| Crystal | Method | Remark | n-type SBH [eV] |
|---|---|---|---|
| Mo₃Si–AlGaN₂(0001̄) interface | ML-r2SCAN with HSE06 band edges | this method failed a lab check | 1.5 |
| LaSn₃–Cd₂SeTe(110) interface | ML-r2SCAN with HSE06 band edges | this method failed a lab check | -0.2 |
| Nb3Ir on O-terminated diamond(111) | ML-r2SCAN with HSE06 band edges | this method failed a lab check | 3.6 |
| IrGe–AlGaN₂(0001) interface | ML-r2SCAN with HSE06 band edges | this method failed a lab check | 2.0 |
| MoB–AlN(0001̄) interface | ML-r2SCAN with HSE06 band edges | this method failed a lab check | 2.4 |
| VRh3 on 4H-SiC(0001) | ML-r2SCAN with HSE06 band edges | this method failed a lab check | 1.8 |
| ErAu₂–Si(100) interface, with Y segregation | ML-r2SCAN with HSE06 band edges | this method failed a lab check; 4f levels left out | 0.3 |
| HfN on Ge(111) | ML-r2SCAN with HSE06 band edges | this method failed a lab check | 0.6 |
| La₄Rh₃–SiGe(110) interface | ML-r2SCAN with HSE06 band edges | this method failed a lab check | 0.6 |
| FeGe–In₂AsP(110) interface | ML-r2SCAN with HSE06 band edges | this method failed a lab check | -0.1 |
| TiIr on AlAs(001) | ML-r2SCAN with HSE06 band edges | this method failed a lab check | 0.8 |
| CuAl–InGaAs₂(110) interface | ML-r2SCAN with HSE06 band edges | this method failed a lab check | -0.1 |
| RuO₂–ZnO(0001̄) interface | ML-r2SCAN with HSE06 band edges | this method failed a lab check | 1.3 |
| PdCu₃–ZnSe(001) interface | ML-r2SCAN with HSE06 band edges | this method failed a lab check | 1.2 |
| Au on AlN(000-1) | ML-r2SCAN with HSE06 band edges | this method failed a lab check | 4.0 |
| MgIn on SiGe(110) | ML-r2SCAN with HSE06 band edges | this method failed a lab check | 0.8 |